Rough figures, taken from calculations and perturbed at random.

The approximate r²SCAN (VASP) functional places the per-defect segregation energy for the Si-doped Co Σ27(115) grain boundary (compact substitutional site) at about -0.4 eV.
Applied to a (20-21) grain boundary in Ru with O in hole 2, approximate r2SCAN meta-GGA gives the per-defect segregation energy as -1.09 eV.
The approximate r2SCAN meta-GGA functional places the per-defect segregation energy for a Σ = 7 (123) CSL boundary in iridium decorated with P in interstice 2 and C in interstice 3 at about -1.15 eV.
At the approximate r²SCAN (Ansatz, relaxing) level, the per-defect segregation energy for a Σ = 11 (113) CSL boundary in copper with one C atom in each of voids 1 and 3 is about -1.25 eV.
System: a Σ5(310) grain boundary in copper with sulfur segregated to interstitial site 1; functional: approximate LDA (Quantum ESPRESSO, on a learned potential's structure); per-defect segregation energy: about -0.9 eV.
The per-defect segregation energy for a (10-15) GB in Ru (configuration 2) with one O atom at interstitial site 3 and two more replacing Ru at the expanded and compressed sites, according to approximate r2SCAN meta-GGA, is about -2.32 eV.
Within the approximate r²SCAN (VASP, on a learned potential's structure, cutoff ev: 450, mesh ang: 32, semicore: True) approximation, the per-defect segregation energy for the Rh Σ7(123) GB with interstitials H (site 1) and P (site 3) plus substitutional solutes H (expanded site) and S (compressed site) takes the value -0.57 eV.
Here the per-defect segregation energy for the Σ7 (111) Cu twist grain boundary with V_Cu at both the roomy and the tight site is given by approximate LDA (VASP, on a learned potential's structure) as about -0.08 eV.
We consider a Σ3(112) grain boundary in Rh with O in hole 2, for which the approximate r2SCAN meta-GGA per-defect segregation energy is about -1.0 eV.
According to approximate r2SCAN meta-GGA, the per-defect segregation energy for a Σ5(210) grain boundary in Cu with S in hole 1 and S for its roomy atom equals about -1.35 eV.
The approximate r²SCAN (Ansatz, on a learned potential's structure, coarse mesh) prediction for the per-defect segregation energy of the Ru grain boundary on (10-13) with interstitial hole 1 occupied by S is about -0.96 eV.
Going by approximate r2SCAN meta-GGA, the per-defect segregation energy for a Σ = 5 (210) coincidence-site-lattice boundary in Cu with S occupying interstitial void 1 in a 2-fold cell should be -1.30 eV.
In this work, the per-defect segregation energy for a (21-30) grain boundary in ruthenium with interstitial oxygen at both site 1 and site 2 at the approximate r²SCAN (Ansatz, on a learned potential's structure, grain ang: 14, mesh ang: 32, relaxed ang: 9) level is -2.1 eV.
With approximate r²SCAN (Ansatz, relaxing), the per-defect segregation energy for the Cu Σ27(115) GB with interstitial C at site 1 and S substituting for Cu at the expanded site is -0.44 eV.
At the approximate r2SCAN meta-GGA level, the per-defect segregation energy for a Σ5(310) grain boundary in W with H in hole 1, in a 2-fold cell is -0.8 eV.
The predicted per-defect segregation energy for a Σ13(320) grain boundary in Mo, second form, with C in hole 2, using approximate r2SCAN meta-GGA, is -2.38 eV.
The per-defect segregation energy obtained with approximate r2SCAN meta-GGA for the W Σ3(112) GB with interstitial O at site 1 is -1.83 eV.
Approximate r²SCAN (VASP, on a learned potential's structure, cutoff ev: 450, mesh ang: 32, semicore: True) | a Σ3(112) grain boundary in W with Si for its roomy atom | per-defect segregation energy | about -0.3 eV
